Estimates for ideal, clean interfaces

We ran ML-estimated r2SCAN+rVV10 on a film of YCu5 (10-10) on WTe2 (001) and found that its work of separation is 1.31 J/m2.
We ran ML-estimated r2SCAN+rVV10 on Fm-3m SrF2(110) on Pnma CaSnO3(100) and found that its work of separation is 1.03 J/m2.
We ran ML-estimated r2SCAN+rVV10 on a film of Ba2ZrO4 (001) on K2Te (111) and found that its work of separation is 0.31 J/m2.
We ran ML-estimated r2SCAN+rVV10 on a film of ZrW2 (110) on HfGeTe4 (010) (remark: this method failed a lab check: work of separation) and found that its work of separation is 2.17 J/m2.
When Fm-3m LaMg3(110) on P42/mnm MgF2(100) is calculated with ML-estimated r2SCAN+rVV10 (remark: this method failed a lab check: work of separation), the work of separation is 0.57 J/m2.
We ran ML-estimated r2SCAN+rVV10 on a film of Ga (001) on RbLaS2 (0001) (remark: this method failed a lab check: work of separation) and found that its work of separation is 0.29 J/m2.
We ran ML-estimated r2SCAN+rVV10 on a film of LaZn5 (0001) on ZrTe2 (0001) and found that its work of separation is 0.85 J/m2.
We ran ML-estimated r2SCAN+rVV10 on a film of TaGe2 (10-11) on Pt3Si (110) and found that its work of separation is 3.15 J/m2.